Surrogate-model predictions

Task: estimate the surrogate HSE06 result for a vacancy of N next to interstitial Li in wurtzite GaN [P63mc] (remark: shallow levels aren't counted).
Answer: trap level Et − Ev (2+/+) 2.38 eV

Task: estimate the ML-HSE06 result for interstitial Cl next to interstitial Na in diamond cubic Si [Fd-3m].
Answer: E_bind for Cl_i (q = 0) + Na_i (q = +1) + e⁻ → (Cl_i-Na_i) (q = 0) (energy released on pairing) 0.6 eV